These calculated values have been blurred a little, so none is exact

{"formula": "HfZrO4", "sg": "Pc", "case": "Ta_Hf substitution beside Si at a Hf site, an ordered alloy", "xc": "approximate HSE06", "complex binding energy, Si_Hf(+1) + Ta_Hf(+1) → Si_Hf–Ta_Hf(+2) [eV]": 0.38}
{"formula": "silicon", "case": "Sb_Si-Se_Si complex", "xc": "approximate HSE06", "binding energy with the Fermi level at the conduction band's bottom [eV]": 0.68}
{"formula": "hexagonal La2O3", "case": "Hf on La's site next to Y on La's site", "xc": "approximate HSE06", "remark": "a level of Hf_La(0) may be missing", "association energy for Hf_La(0) + Y_La(0) → Hf_La–Y_La(0) [eV]": 0.1}
{"formula": "wurtzite GaN", "case": "Ca occupying one Ga site directly beside a single In atom replacing Ga", "xc": "approximate HSE06", "complex binding energy for total charge 0 [eV]": 0.21}
{"formula": "zinc-blende GaAs", "sg": "F-43m", "case": "S_As substitutional defect with S at a site normally held by As as its nearest neighbour", "xc": "approximate HSE06", "remark": "the host may rearrange around S_As–S_As(0)", "neutral binding energy [eV]": 0.12}
{"formula": "monoclinic HfO2", "case": "Y on Hf's site next to interstitial Li", "xc": "approximate HSE06", "remark": "the host may rearrange around Y_Hf(+1)", "binding energy for E_F pinned at the host's own trapped hole's level [eV]": 0.12}
{"formula": "wurtzite AlN", "case": "O_N-Zr_Al pair", "xc": "approximate HSE06", "binding energy, neutral complex from neutral partners [eV]": 1.24}
{"formula": "3C-SiC", "sg": "F-43m", "case": "complex of P at a site normally held by Si and the Si monovacancy at nearest-neighbour separation", "xc": "approximate HSE06", "remark": "P_Si–v_Si can rearrange into a lower defect; v_Si can rearrange into a lower defect", "binding energy for E_F pinned at mid-gap [eV]": -0.07}
{"formula": "corundum (Al2O3)", "case": "Ga on the Al sublattice and an interstitial H atom side by side", "xc": "approximate HSE06", "binding energy (positive if they attract) (Fermi level at mid-gap) [eV]": 0}
{"formula": "InGaZnO4", "sg": "P2/m", "case": "Sn on In's site next to Zn on Ga's site, an ordered alloy", "xc": "approximate HSE06", "neutral binding energy [eV]": 2.48}
{"formula": "α-quartz SiO2", "case": "As_Si-Ga_Si pair", "xc": "approximate HSE06", "neutral binding energy [eV]": 4.33}
{"formula": "bixbyite In2O3", "sg": "Ia-3", "case": "complex of a vacancy left by a missing O atom and substitutional N on the O site at nearest-neighbour separation", "xc": "approximate HSE06", "remark": "the host may rearrange around N_O–v_O(+6); N_O–v_O(+6) may not be converged", "binding energy (positive if they attract) (N_O(+4) + v_O(+2) → N_O–v_O(+6)) [eV]": -1.8}